{"formula": "CuV2O5", "sg": "Pba2", "xc": "ML-r2SCAN+U", "mean atomic volume [Å³/atom]": 11.1}
{"formula": "La2Ge6Rh7SbO24", "sg": "P-1, No. 2", "xc": "ML-HSE06 hybrid DFT", "mean atomic volume [Å³/atom]": 12.3}